Please note that all values here are machine-learned estimates of the indicated method's results, not actual calculations or measurements. Some random noise has been added.

Estimated relaxed film-substrate work of separation for the Nb(110)/TiAl-ended antiperovskite-type Ti3AlN(111) boundary decorated with a sheet density of 9.7e14 B atoms per cm² (remark: not checked against measurements) (estimated r2SCAN): about 4.7 J/m².
When Si on the Se sublattice immediately neighbouring an adsorbed Zn atom in monolayer MoSe2 is treated with estimated HSE06, the pair dissociation energy (energy needed to split the neutral pair into isolated neutral defects) is 2.3 eV.
The entry for the nearest-neighbour configuration of the Fe_Ge substitutional defect and an interstitial Zn atom in Ge (remark: all defects neutral) records the estimated HSE06 defect-pair binding energy as 2.4 eV.
In this work, the trapping energy (energy released when the neutral cluster binds one more neutral interstitial) for one Cr atom in an interstitial position added to a vacancy with two Te on neighbouring lattice sites in Ge (Fd-3m) at the estimated HSE06 level is 1.8 eV.
As for the nearest-neighbour configuration of substitutional Au on the Ge site and the Mn-on-Ge substitution in SiGe, ordered as zinc blende (the real alloy is random), the pair binding energy (energy of the isolated neutral defects minus that of the neutral pair) with estimated HSE06 comes out at 0.7 eV.
Result for interstitial Cr at the boundary between Si(001) and a film of Y5Sn3 (remark: an idealized interface), estimated r2SCAN level, segregation energy (minimum dopant energy over interface sites minus its energy within the semiconductor): -2.0 eV.
The energy of segregation (dopant at the optimal interface site minus dopant in the semiconductor) that estimated r2SCAN assigns to one Ge atom in place of a host Si atom at the junction of PtGe2 and Si(001) (remark: an idealized interface) is about -0.1 eV.
The estimated r2SCAN result for the segregation energy (negative when the best interface site is more stable than a site inside the semiconductor) of Sb on a host lattice site at the SiGe(001) face beneath a layer of amorphous Dy2O3 (remark: an idealized interface; a learned potential made the glass) is 0.0 eV.
The value we adopt for the estimated r2SCAN relaxed work of adhesion of Ni(111) bonded to Ti-ended Ti3AlC2(0001) (312 MAX structure) with 1.1e15 P atoms per square centimetre in between (remark: not checked against measurements) is about 4.2 J/m2.
At the estimated HSE06 level, the defect-pair binding energy (all species neutral, positive for attraction) for the first-neighbour pair formed by S substituting for O and a single vanadium interstitial in Si2N2O (Cmc21) is about 0.27 eV.
Estimated overall binding energy for a dopant-vacancy complex of composition Se2BiV in silicon (remark: all defects neutral) (estimated HSE06): 6.95 eV.
With the estimated HSE06 functional, the pair dissociation energy (energy needed to split the neutral pair into isolated neutral defects) for the nearest-neighbour pair of the Hf_i defect and Nb occupying one Ge site in SiGe, ordered as zinc blende (the real alloy is random) works out to 1.7 eV.
Estimated r2SCAN | a substitutional As atom at the boundary between SiGe(001) and a film of LaTe (relaxed from COD 4344351) (remark: an idealized interface) | segregation energy (minimum dopant energy over interface sites minus its energy within the semiconductor) | -1.0 eV
